Approximate values from a learned model for materials that may not exist.

| Crystal | Space group | System | Theory | Remark | Result |
|---|---|---|---|---|---|
| BaS6Sb2Sn | R-3 | (02-21) surface plane | an ML model of the study of adsorption in HSE06+D4 (starting from r²SCAN's structures) | - | HSE06-D4 E_ad of H -0.1 eV |
| Co3InSnS2 (cobalt indium tin sulfide) | R-3m | nitrogen on the sulfur site | ML-r²SCAN with HSE06 band edges | further charges may be stable | (0/−) acceptor level above the valence band 0.3 eV |
| interface of BiGaO3 with SrHfO3 grown on KTaO3(001) | - | - | an ML model of a dielectric-dependent hybrid + SOC | this method failed a lab check | valence band discontinuity ΔE_v (positive if higher in BiGaO3) 1.3 eV |
| W(110)/TiO2-terminated cubic perovskite-structured SrTiO3(001) | - | - | ML-r²SCAN+rVV10 | this method failed a lab check | interface separation energy 2.3 J/m^2 |
| AlCMn5ThZn | P-1 | - | ML-r²SCAN | without LO-TO splitting | highest phonon wavenumber at q = 0 (without LO–TO splitting) 605 cm^-1 |
| Ba2CoNbO6 | P-1 | - | ML-r²SCAN+U | - | formation energy -2.8 eV/atom |
| La2Sc4Al15Au15 intermetallic | P321 | - | ML-r²SCAN | - | estimated band gap E_g 0.0 eV |
| interface of InxGa1−xSb (x = 0.5) with In0.25Al0.75As0.25Sb0.75 grown on In0.875Al0.125As(001) | - | - | ML-HSE06 + SOC | this method failed a lab check | conduction band discontinuity ΔE_c (positive if higher in In0.25Al0.75As0.25Sb0.75) 0.5 eV |
| ZnFe12 | I4/mmm | - | ML-r²SCAN | - | estimated band gap E_g 0.0 eV |
| FeZn2Pt3 intermetallic | Cmc21 | - | ML-HSE06 | - | estimated band gap E_g 0.0 eV |
| amorphous SiO2/HfO2 gate stack with TaO_x dipole layer | - | - | ML-r²SCAN | a learned potential made the glass; this method failed a lab check; the HfO2 is largely crystalline | threshold voltage shift -0.22 V |
| SnS monolayer/Al(100) | - | - | ML-r²SCAN+rVV10 | - | unrelaxed work of separation W_sep 0.5 J/m^2 |
| CuBe4CoO6 (copper beryllium cobalt oxide) | R3m | (11-20) surface plane | an ML model of the study of adsorption in HSE06 (starting from r²SCAN's structures) | - | HSE06 ΔE_ads(H) 0.0 eV |
| SrSn3O4 | P-62c | - | ML-r²SCAN, quasi-harmonic to first order | - | average linear CTE at room temperature (r2SCAN) 15 ppm/K |
| MnO14S4Ti | R3m | at 300 K | ML-r²SCAN+U+rVV10 | - | κ_lat without phonon-isotope scattering 1.1 W/m·K |
| melt-quenched amorphous Ge-Se-Si (41 at.% Se and 13 at.% Si, balance Ge) | - | - | ML-r²SCAN+D3 | a learned potential made the glass | formation energy per atom (ΔE_f) -0.1 eV/atom |